Machine-learning estimates, not calculations

Compound  Functional  Remark  Work of separation W_sep [J m⁻²]
film of Sr(0001) [P63/mmc] on ZrSi(010) [Cmcm]  ML-estimated r2SCAN+rVV10  -  1.74
film of Ta(100) [Im-3m] on SrNiF6(11-20) [R-3m]  ML-estimated r2SCAN+rVV10  this method failed a lab check: work of separation  5.59
I41/amd BaCu2O2(001) on P-3m1 MgI2(01-11)  ML-estimated r2SCAN+rVV10  -  0.84
Fm-3m Pd(110) on Pnma GeSe(100)  ML-estimated r2SCAN+rVV10  this method failed a lab check: work of separation  2.6
film of Cu(111) [Fm-3m] on ThNi2(10-10) [P6/mmm]  ML-estimated r2SCAN+rVV10  -  3.19
film of PrB6(111) [Pm-3m] on CoGa(110) [Pm-3m]  ML-estimated r2SCAN+rVV10  -  2.11
film of Ta2B(211) [I4/mcm] on MnAl(001) [P4/mmm]  ML-estimated r2SCAN+rVV10  -  4.5
film of VH2(111) [Fm-3m] on Ni3Sn4(100) [C2/m]  ML-estimated r2SCAN+rVV10  -  2.33
film of Ta(110) [Im-3m] on Mo2B(001) [I4/mcm]  ML-estimated r2SCAN+rVV10  -  5.64
film of Mo2B(211) [I4/mcm] on NbN(10-10) [P-6m2]  ML-estimated r2SCAN+rVV10  -  3.3
film of Na(111) [Im-3m] on Pt(100) [Fm-3m]  ML-estimated r2SCAN+rVV10  -  2.47
Fm-3m Co(111) on P213 CoSi(100)  ML-estimated r2SCAN+rVV10  -  4.09
Im-3m Cr(111) on P42/mnm TaO2(110)  ML-estimated r2SCAN+rVV10  -  2.64
film of Ru(0001) [P63/mmc] on NbAu2(11-20) [P6/mmm]  ML-estimated r2SCAN+rVV10  -  4.39
P42/mnm RuO2(100) on I4/mcm TiSb2(110)  ML-estimated r2SCAN+rVV10  -  3.28
film of Al(110) [Fm-3m] on Pd5B2(100) [C2/c]  ML-estimated r2SCAN+rVV10  -  3.89
film of TiSi2(010) [Fddd] on Cu3Al(001) [Pmmn]  ML-estimated r2SCAN+rVV10  -  2.69
film of NaF(100) [Fm-3m] on LaCuO2(11-20) [R-3m]  ML-estimated r2SCAN+rVV10  -  0.49
film of Sr(0001) [P63/mmc] on PdCu3(110) [Pm-3m]  ML-estimated r2SCAN+rVV10  -  2.71
film of ZrTe2(0001) [P-3m1] on IrO2(101) [P42/mnm]  ML-estimated r2SCAN+rVV10  -  0.47
film of Fe(110) [Im-3m] on AgAlTe2(103) [I-42d]  ML-estimated r2SCAN+rVV10  this method failed a lab check: work of separation  2.01
film of Hf2S(0001) [P63/mmc] on Co2MnSi(211) [Fm-3m]  ML-estimated r2SCAN+rVV10  -  4.23
film of YNi2(111) [Fd-3m] on Ni2Ge(101) [Pnma]  ML-estimated r2SCAN+rVV10  -  3.46
film of Nb2B3(010) [Cmcm] on YPO4(100) [I41/amd]  ML-estimated r2SCAN+rVV10  this method failed a lab check: work of separation  1.34
film of TaN(10-11) [P-6m2] on NbIr(101) [P4/mmm]  ML-estimated r2SCAN+rVV10  -  4.4
film of ThN(111) [Fm-3m] on SiC(111)B [F-43m]  ML-estimated r2SCAN+rVV10  this method failed a lab check: work of separation  4.23
Pmn21 WTe2(001) on I4/m Nb4N5(100)  ML-estimated r2SCAN+rVV10  -  0.82
film of Li2AgSb(110) [F-43m] on ScPtSb(110) [F-43m]  ML-estimated r2SCAN+rVV10  -  2.02
AgMg(110) on top of NbO(110)  ML-estimated r2SCAN+rVV10  this method has passed no lab check, and failed one on pairs that react  2.15
film of NbN(10-10) [P-6m2] on AuSn4(010) [Ccce]  ML-estimated r2SCAN+rVV10  -  0.97
film of LaCuO2(01-12) [R-3m] on NaI(100) [Fm-3m]  ML-estimated r2SCAN+rVV10  -  0.43
film of TiSi2(010) [Cmcm] on K3AuO(100) [Pm-3m]  ML-estimated r2SCAN+rVV10  this method failed a lab check: work of separation  1.03